A fitted model's guesses for real and hypothetical materials:

formula	space group	method	C33 [GPa]
PrPd2Al	Pnma	ML-r2SCAN	143